Neural-network predictions for possibly hypothetical materials

Crystal	Symmetry	Case	Theory	Electron work function [eV]
Ca<sub>2</sub>Pt<sub>3</sub>Zn<sub>8</sub>Sn<sub>6</sub>(10-11) slab	R-3m, No. 166	-	ML-DFT (r2SCAN)	4.06
Na<sub>3</sub>Pt<sub>9</sub>B<sub>5</sub>(110) slab	Cmcm, No. 63	-	ML-DFT (r2SCAN)	3.93
Y12MnTe5Ir2Se	C2/m	(201) surface	ML-r2SCAN+rVV10	3.15
Nb3S4	P63/m	(11-20) surface	ML-DFT (r2SCAN)	4.72
VMnRuPt(301) slab	Pmmm, No. 47	-	ML-DFT (r2SCAN)	4.66
ThRh<sub>3</sub>B<sub>2</sub>(11-3) slab	C2/m, No. 12	-	ML-DFT (r2SCAN)	3.97
Zr<sub>3</sub>GaBi(010) slab	Cmcm, No. 63	-	ML-r2SCAN+rVV10	4.16
Pt<sub>5</sub>Si<sub>2</sub>(111) slab	C2/c, No. 15	-	ML-DFT (r2SCAN)	5.03